Machine-learning estimates, not calculations

[ML-estimated r2SCAN+rVV10] film of Zr(0001) on YCu5(10-10): W_sep = 3.3 J m⁻²
[ML-estimated r2SCAN+rVV10] film of VB2(10-12) on BaAg5(0001): W_sep = 2.31 J m⁻²
[ML-estimated r2SCAN+rVV10] film of LuPd(110) on Mo3Si(100): W_sep = 3.43 J m⁻²
[ML-estimated r2SCAN+rVV10] R-3m RbHoO2(0001) on P63/mmc BN(0001): W_sep = 0.19 J m⁻²
[ML-estimated r2SCAN+rVV10] film of Nb5N6(0001) on Ti2GaC(0001): W_sep = 2.22 J m⁻²
[ML-estimated r2SCAN+rVV10] film of Na(111) on W2C(010): W_sep = 1.88 J m⁻²
[ML-estimated r2SCAN+rVV10] film of Pd3S(111) on Au(111): W_sep = 2.59 J m⁻²
[ML-estimated r2SCAN+rVV10] film of CuAu3(100) on LaBi(100): W_sep = 1.82 J m⁻²
[ML-estimated r2SCAN+rVV10] R-3m Ti8C5(01-12) on P-62m TaN(11-20): W_sep = 2.96 J m⁻²
[ML-estimated r2SCAN+rVV10] Pnma NiGe(011) on P4/mmm TiAl(001): W_sep = 4.08 J m⁻²
[ML-estimated r2SCAN+rVV10] Pnma Cr3C(010) on P-31c Ti6O(0001): W_sep = 5.89 J m⁻²
[ML-estimated r2SCAN+rVV10] film of MoSi2(101) on HoS(100): W_sep = 1.69 J m⁻²